Machine-learned estimates follow: all values approximate what the named method would give, and none is a calculation or measurement. Some random noise has been added.

Estimated hybrid DFT (HSE06) puts the binding energy (positive if they attract) (between neutral defects) for Cu in an interstitial position next to Ag at a substitutional site in diamond-cubic germanium (Fd-3m) at 1.2 eV.
In this work, the work of separation for Ag(111) deposited over S impurities at 9.3e14 cm⁻² on Ti-terminated 211 MAX-structured Ti2AlC(0001) (remark: this method has passed no lab check, and failed one on pairs that react) at the estimated r2SCAN+rVV10 level is 1.13 J/m².
Using estimated hybrid DFT (HSE06), we find that the E_bind (neutral defects, energy released on pairing) for Au_i–N_P in gallium monophosphide is 1.0 eV.
The estimated DFT (r2SCAN) value of the segregation energy (best interface site versus semiconductor bulk, negative values favour pile-up) for one W atom in an interstitial position at the plane of contact between CuZn (relaxed from COD 9008814) and Si(111) (remark: an idealized interface) is about -1.25 eV.
For a pair made of gallium at the silicon position and zinc at the silicon position in zinc-blende Si0.5Ge0.5 (F-43m, no. 216, an ordered alloy), the Eb (> 0 is attractive) for neutral pair from neutral constituents at the estimated hybrid DFT (HSE06) level of theory is 0.3 eV.
The best-site segregation energy (interface minus semiconductor interior) for interstitial Ta placed at the Cr3Si (A15)-on-Si(100) interface (remark: an idealized interface), according to estimated DFT (r2SCAN), is -3.3 eV.
The estimated DFT (r2SCAN) energy of segregation (dopant at the optimal interface site minus dopant in the semiconductor) for one C atom in an interstitial position at the buried interface of LaCu2 (relaxed from COD 1524225)-covered Si(100) (remark: an idealized interface) is -3.3 eV.
Turning to a defect pair of substitutional Ni on the Al site and C in an interstitial position in corundum (Al2O3), the estimated hybrid DFT (HSE06) pair binding energy for neutral pair from neutral constituents (> 0 is attractive) amounts to 2.2 eV.
The estimated hybrid DFT (HSE06) binding energy (positive if they attract) (between neutral defects) for a Pd interstitial defect neighboring Ge at a substitutional site in diamond cubic silicon is about 0.0 eV.
Applied to the Tl(0001)-on-lithium metasilicate-structured Li2SiO3(100) interface carrying 3.0e14 atoms/cm² of B (remark: this method failed a lab check: a work of adhesion's change between two substrates), estimated r2SCAN+rVV10 gives the work of adhesion (energy per area to part the interface into relaxed surfaces, leaving the impurity where the energy is lower) as about 0.5 J/m².
Note that the estimated hybrid DFT (HSE06) association energy (> 0 is attractive) for neutral defects for the (Zn_Al + C_i) complex in θ-alumina (C2/m, no. 12) is 3.04 eV.
Using estimated hybrid DFT (HSE06), we find that the pairing energy (neutral defects, positive means attraction) for a B–F defect pair (Bᵢ–Fᵢ) in zinc-blende Si₀.₅Ge₀.₅ (chemically ordered alloy) is about 1.5 eV.
We consider one vanadium atom in an interstitial position at an interface site in the W (bcc)/Ge(100) stack (remark: an idealized interface), for which the estimated DFT (r2SCAN) dopant segregation energy (positive if the dopant prefers the semiconductor interior to every interface site) is about -2.8 eV.
For one Zn atom in an interstitial position bound to a dopant-vacancy complex of composition Be4V in diamond cubic Si (Fd-3m) (remark: all defects neutral), the estimated hybrid DFT (HSE06) interstitial trapping energy is about 3.2 eV.
The short answer is that the estimated hybrid DFT (HSE06) binding energy (positive means attraction) for neutral defects for Ru on Mo's site next to interstitial Sc in 2H-MoS2 (P63/mmc) is 1.00 eV.
Q: What is the estimated hybrid DFT (HSE06) binding energy (positive if they attract) (between neutral defects) for platinum at the indium position adjacent to iron in an interstitial position (Pt_In–Fe_i) in cubic In2O3? A: 0.0 eV.
